Properties predicted by machine learning for known or invented materials (not first-principles results)

With ML-HSE06 + spin-orbit coupling, we obtain for a CdxMg1−xS (x = 0.0625)/Si1−xGex (x = 0.59375) heterostructure on Si0.375Ge0.625(001) (remark: this method failed a lab check) a conduction-band offset (Si0.40625Ge0.59375 minus Cd0.0625Mg0.9375S) of -0.37 eV.

Calculations on an In0.75Al0.1875Ga0.0625As/Cd0.3125Mg0.6875S0.3125Se0.6875 heterostructure on In0.875Al0.125As(001) with ML-HSE06 + spin-orbit coupling (remark: this method failed a lab check) yield a conduction-band offset (Cd0.3125Mg0.6875S0.3125Se0.6875 minus In0.75Al0.1875Ga0.0625As) of 0.67 eV.